Estimated by a model fitted to DFT

Q: What does estimated r²SCAN+rVV10 give for fcc Pd(111) with an orthorhombic SrSn(001) overlayer?
A: The ideal work of separation is 2.59 J/m^2.

Task: estimate the estimated r²SCAN+rVV10 result for monoclinic Sb2AsS2(20-1) with a rock-salt ErAs(100) overlayer (remark: this method failed a lab check: work of separation).
Answer: ideal work of separation 0.64 J/m^2